These calculated values have been blurred a little, so none is exact

At the approximate HSE06 level, interstitial H next to interstitial O in α-Al2O3 shows a binding energy (positive if they attract) (Fermi level at mid-gap) of 1.38 eV.
According to approximate HSE06, the Ca_Ga-F_i pair in wurtzite GaN (remark: Ca_Ga–F_i can rearrange into a lower defect; F_i can rearrange into a lower defect) has a complex binding energy for total charge -2 of 0.25 eV.
According to approximate HSE06, a complex of B substituting for C and P on the Si sublattice at nearest-neighbour separation in 3C-SiC has a fixed-charge binding energy for B_C(0) + P_Si(+1) → B_C–P_Si(+1) of 0.67 eV.
According to approximate HSE06, one Cu atom in an interstitial position next to substitutional Ca on the Hf site in monoclinic HfO2 has a binding energy (attraction positive) for Ca_Hf(-2) + Cu_i(-1) → Ca_Hf–Cu_i(-3) of 0.16 eV.
According to approximate HSE06, Mg on the Ga sublattice and the F_O substitutional defect on neighbouring sites in β-Ga2O3 [C2/m] has a stabilization energy of the pair in F_O(+1) + Mg_Ga(-1) → F_O–Mg_Ga(0) of 1.03 eV.
According to approximate HSE06, Li in place of one Zn atom next to a missing Zn atom in wurtzite ZnO (remark: a level of Li_Zn(0) may be missing; Li_Zn probably holds its hole too weakly here) has a binding energy (positive if they attract) (between neutral defects) of 0.33 eV.
According to approximate HSE06, the H interstitial and Zn at a site normally held by Ga on neighbouring sites in crystalline InGaZnO4, with Ga and Zn ordered in rows has a binding energy (positive if they attract) (between neutral defects) of 2.77 eV.
At the approximate HSE06 level, a K interstitial beside a B_Si substitution in α-quartz SiO2 shows a binding energy (Fermi level at the valence band's top) of 0.6 eV.
At the approximate HSE06 level, B on Mg's site next to F on O's site in rock-salt MgO (remark: B_Mg–F_O can rearrange into a lower defect) shows an energy released by the reaction B_Mg(0) + F_O(+1) → B_Mg–F_O(+1) of 0.41 eV.
According to approximate HSE06, a complex of substitutional C on the O sublattice and Mg in place of one In atom in bixbyite In2O3 (remark: C_O–Mg_In(+5) may not be converged; C_O(+6) may not be converged; the host may rearrange around Mg_In(+1)) has a pair binding energy for a Fermi level at the host's own trapped hole's level of 2.61 eV.